Rough figures, taken from calculations and perturbed at random.

Our approximate r2SCAN estimate of the CBM of GaAs relative to Ge for the interface of GaAs on Ge(110) is about 0.24 eV.
With the approximate r2SCAN (VASP, relaxed) functional, the segregation energy with respect to a bulk site for In_Si at the a-Ti0.50Si0.50/Si contact (plane 2, site 1, 4 Si neighbours, sample 17) works out to about -0.7 eV.
Turning to substitutional Pb on Ge or Si sites at the Ge/Si(111) interface (1.95×10¹⁴ atoms/cm²), the approximate HSE06 relative energy (Si site in the 3rd Si atomic layer vs. main interface site) amounts to 0.13 eV.
Applied to P42/mnm ZnF2(100) on Fm-3m ZrO2(111), approximate r2SCAN+rVV10 with HSE06 band edges gives the VBM of ZnF2 relative to ZrO2 as -1.52 eV.
Property: migration energy barrier Em parallel to the (0 0 1) plane; system: interstitial gallium diffusion in AlN (No. 186, wurtzite, singly positive); approximate HSE06 value: about 0.13 eV.
Entry for a film of Pnma TiSi(110) on Imma Zn2SnO4(100) [spinel (110)] (remark: this method failed a lab check: a barrier's change between two metals on one substrate): approximate r2SCAN+rVV10 with HSE06 band edges ΦBp = about 2.95 eV.
For tin sitting on aluminum or gallium sites where the AlAs layer meets the underlying GaAs(001) (1.56×10¹⁴ atoms/cm²), the ΔE (substituting for Ga in bulk GaAs, relative to the main interface site) at the approximate r2SCAN level of theory is 0.03 eV.
According to approximate r2SCAN+rVV10 with HSE06 band edges, the VBM of ThOTe relative to BaZnO2 for P4/nmm ThOTe(001) on P3121 BaZnO2(01-12) equals 2.4 eV.
